Estimated by a model fitted to DFT

film of La(111) on diamond-type C(111) / ML-estimated r2SCAN+rVV10 (remark: this method failed its lab check) / work of separation: 1.81 J/m²